- rhombohedral GaF3(01-12)/orthorhombic PbBi2S4(100) heterojunction: ML-r²SCAN+rVV10 with HSE06 band edges valence offset (film less substrate) -5.81 eV
- monoclinic V2Se9(110)/cubic Ge(100) heterojunction: ML-r²SCAN+rVV10 with HSE06 band edges valence offset (film less substrate) -0.89 eV
- trigonal Pr2O3(0001)/chalcopyrite ZnSnSb2(101) heterojunction, fit 3: ML-r²SCAN+rVV10 with HSE06 band edges (remark: 4f levels left out) valence offset (film less substrate) -2.91 eV
- P-3m1 HfS2(0001) on P63/mmc CaIn2P2(0001): ML-r²SCAN+rVV10 with HSE06 band edges valence offset (film less substrate) -1.17 eV